Estimated by a model fitted to DFT

Fddd TiGe2(010) on R-3m Ba3V2O8(0001) | surrogate r2SCAN+rVV10 (remark: this method failed a lab check: work of separation) | work of separation 0.36 J/m²
Fm-3m ZrN(100) on Im-3m Li(100) | surrogate r2SCAN+rVV10 | work of separation 1.53 J/m²
cubic CuI (111)B covered by cubic Au (111) | surrogate r2SCAN+rVV10 (remark: this method failed a lab check: work of separation) | work of separation 0.63 J/m²
tetragonal Ba2PbO4 (001) covered by tetragonal Cu2CdSnTe4 (001) | surrogate r2SCAN+rVV10 | work of separation 0.71 J/m²
monoclinic Ta2O5 (110) covered by hexagonal MnSb (10-10) | surrogate r2SCAN+rVV10 (remark: this method failed a lab check: work of separation) | work of separation 0.52 J/m²
cubic Nb (100) covered by hexagonal Zr (10-11) | surrogate r2SCAN+rVV10 | work of separation 3.87 J/m²
cubic Ge (110) covered by hexagonal MoN (11-20) | surrogate r2SCAN+rVV10 (remark: this method failed a lab check: work of separation) | work of separation 2.3 J/m²
orthorhombic HfSi (001) covered by orthorhombic SrRuO3 (010) | surrogate r2SCAN+rVV10 | work of separation 3.19 J/m²